Pm-3m LaCd(110) on top of Pm-3n Nb3Sn(100) was studied in ML-r²SCAN+rVV10 (remark: this method failed a lab check), where its work of separation equals 2.46 J/m².
Cmcm Al2TiO5(010) on top of Cmc21 Bi2SiO5(100) was studied in ML-r²SCAN+rVV10 (remark: this method failed a lab check), where its work of separation equals 1.60 J/m².
Within ML-r²SCAN+rVV10, F-43m BN(110) on top of I-4 Zr3Te(100) (remark: this method failed a lab check) is found to have a work of separation of 2.15 J/m².
Within ML-r²SCAN+rVV10, Fm-3m CaTe(100) on top of Fm-3m TiN(100) (remark: this method failed a lab check) is found to have a work of separation of 0.61 J/m².
Within ML-r²SCAN+rVV10, C2/m NbAs2(10-1) on top of Fm-3m RbI(100) (remark: this method failed a lab check) is found to have a work of separation of 0.28 J/m².
Within ML-r²SCAN+rVV10, Im-3m Na(100) on top of Im-3m Mo(110) (remark: this method failed a lab check) is found to have a work of separation of 1.31 J/m².
Within ML-r²SCAN+rVV10, Fm-3m Pt(100) on top of F-43m InP(100), fit 2 (remark: this method failed a lab check) is found to have a work of separation of 3.88 J/m².
Within ML-r²SCAN+rVV10, P63/mmc BaAgP(10-10) on top of Imma Ca3GeO(121) (remark: this method failed a lab check) is found to have a work of separation of 1.11 J/m².
R-3m CdCN2(01-12) on top of P-4m2 HgCdTe2(100) [zincblende (110)] was studied in ML-r²SCAN+rVV10 (remark: this method failed a lab check), where its work of separation equals 0.32 J/m².
Within ML-r²SCAN+rVV10, Pm-3m ZrRh3(100) on top of P213 RuSi(100) (remark: this method failed a lab check) is found to have a work of separation of 4.67 J/m².
Pm-3m HoMg(100) on P-6m2 WC(10-11) was studied in ML-r²SCAN+rVV10 (remark: this method failed a lab check), where its work of separation equals 3.63 J/m².
Pm-3n Nb3Sn(100) on Fm-3m TbAs(100) was studied in ML-r²SCAN+rVV10 (remark: this method failed a lab check), where its work of separation equals 2.04 J/m².
Within ML-r²SCAN+rVV10, Pm-3m ScPt3(111) on top of P63/mmc Ru2B3(10-12) (remark: this method failed a lab check) is found to have a work of separation of 4.22 J/m².
I4/mmm Na2HgO2(001) on F-43m InP(100) was studied in ML-r²SCAN+rVV10 (remark: this method failed a lab check), where its work of separation equals 0.71 J/m².
Fm-3m K2PdCl6(111) on top of F-43m GaP(111)B was studied in ML-r²SCAN+rVV10 (remark: this method failed a lab check), where its work of separation equals 0.74 J/m².
Within ML-r²SCAN+rVV10, R-3m PtTe(0001) on top of Pnma Ni2Si(101) (remark: this method failed a lab check) is found to have a work of separation of 1.63 J/m².
Within ML-r²SCAN+rVV10, Fm-3m SrS(100) on top of Pm-3m HfRu(110) (remark: this method failed a lab check) is found to have a work of separation of 1.38 J/m².
Im-3m K(100) on top of P63/mmc Al5C3N(0001) was studied in ML-r²SCAN+rVV10 (remark: this method failed a lab check), where its work of separation equals 0.25 J/m².
P6/mmm LaGa2(10-12) on top of P4mm PbTiO3(100) was studied in ML-r²SCAN+rVV10 (remark: this method failed a lab check), where its work of separation equals 2.18 J/m².
Within ML-r²SCAN+rVV10, Fm-3m NaF(100) on top of Pnma Ca2GeO4(010) (remark: this method failed a lab check) is found to have a work of separation of 0.68 J/m².
Fm-3m KCl(100) on top of R-3c MgCO3(10-14) was studied in ML-r²SCAN+rVV10 (remark: this method failed a lab check), where its work of separation equals 0.31 J/m².
C2/m MgV2O6(001) on top of P-3m1 SrMg2N2(10-11) was studied in ML-r²SCAN+rVV10 (remark: this method failed a lab check), where its work of separation equals 1.17 J/m².
Within ML-r²SCAN+rVV10, Fm-3m LaS(100) on Pm-3m BaSnO3(100) (remark: this method failed a lab check) is found to have a work of separation of 2.58 J/m².
Cmcm Al2TiO5(010) on top of R-3c Al2O3(11-23) was studied in ML-r²SCAN+rVV10 (remark: this method failed a lab check), where its work of separation equals 1.55 J/m².
Fm-3m GeTe(111) on top of Fm-3m SrTe(100) was studied in ML-r²SCAN+rVV10 (remark: this method failed a lab check), where its work of separation equals 0.49 J/m².
Within ML-r²SCAN+rVV10, P-421m BaSe3(100) on Pnnm FeSe2(001), fit 2 (remark: this method failed a lab check) is found to have a work of separation of 0.85 J/m².
Within ML-r²SCAN+rVV10, Fm-3m RbF(100) on top of R-3m KErS2(10-14) (remark: this method failed a lab check) is found to have a work of separation of 0.60 J/m².
Within ML-r²SCAN+rVV10, Fm-3m PbSe(100) on Cmcm CaPtO3(110) (remark: this method failed a lab check) is found to have a work of separation of 1.36 J/m².
P63/mmc Re(10-11) on top of Pm-3m K3OI(100), fit 2 was studied in ML-r²SCAN+rVV10 (remark: this method failed a lab check), where its work of separation equals 1.73 J/m².
Fm-3m MgS(100) on top of P63mc CdS(10-10) was studied in ML-r²SCAN+rVV10 (remark: this method failed a lab check), where its work of separation equals 0.41 J/m².
P4/nmm LaCuOS(101) on Pmc21 ScAlN2(110) [wurtzite (10-10)] was studied in ML-r²SCAN+rVV10 (remark: this method failed a lab check), where its work of separation equals 1.50 J/m².
Within ML-r²SCAN+rVV10, P4/mmm CoPt(101) on top of Fm-3m ZrO2(111) (remark: this method failed a lab check) is found to have a work of separation of 1.39 J/m².